Estimated by a model fitted to DFT

compound & theory & remark & interfacial work of separation [J m-2] \\
\hline
Cu3Au(111)/TiB(101) (FeB structure) & ML-estimated r²SCAN+rVV10 & this method has passed no lab check, and failed one on pairs that react & 3.01 \\
tetragonal Rb2HgO2(101) with an orthorhombic Ru5Si3(010) overlayer & ML-estimated r²SCAN+rVV10 & this method failed a lab check: work of separation & 0.92 \\
orthorhombic K2Se3(110) with a trigonal Sb2Te(0001) overlayer & ML-estimated r²SCAN+rVV10 & this method failed a lab check: work of separation & 0.26 \\
cubic AlSb(110) with a cubic SrMg(110) overlayer & ML-estimated r²SCAN+rVV10 & this method failed a lab check: work of separation & 1.5 \\
rhombohedral Sr2NBr(0001) with a tetragonal NbP(101) overlayer & ML-estimated r²SCAN+rVV10 & this method failed a lab check: work of separation & 0.32 \\
orthorhombic Ir2Si(001) with a hexagonal TiB2(0001) overlayer & ML-estimated r²SCAN+rVV10 & - & 5.75 \\
Pm-3m FeCo(110) on Pm-3n V3Si(100) & ML-estimated r²SCAN+rVV10 & - & 4.54 \\
tetragonal IrO2(110) with a cubic InTe(110) overlayer & ML-estimated r²SCAN+rVV10 & - & 1.8 \\
Pm-3n Nb3Sn(100) on Fd-3m NdMg2(100) & ML-estimated r²SCAN+rVV10 & - & 2.6 \\
cubic Ca3SnO(100) with a tetragonal Sr4As2O(001) overlayer & ML-estimated r²SCAN+rVV10 & - & 0.82 \\
cubic MgO(100) with a cubic V(110) overlayer & ML-estimated r²SCAN+rVV10 & this method failed a lab check: work of separation & 1.24 \\
tetragonal CaGeN2(110) with a hexagonal InN(10-10) overlayer & ML-estimated r²SCAN+rVV10 & - & 1.25 \\
rhombohedral Al2O3(11-23) with a monoclinic Nb2Se(100) overlayer & ML-estimated r²SCAN+rVV10 & this method failed a lab check: work of separation & 1.38 \\
Ca(111) on LaPO4(001) (monazite structure) & ML-estimated r²SCAN+rVV10 & this method failed a lab check: a work of adhesion's change between two substrates & 1.02 \\
hexagonal ZrTe(10-10) with a hexagonal V2AlC(0001) overlayer & ML-estimated r²SCAN+rVV10 & - & 2.27 \\
cubic Au(111) with an orthorhombic CaAg(001) overlayer & ML-estimated r²SCAN+rVV10 & - & 2.38 \\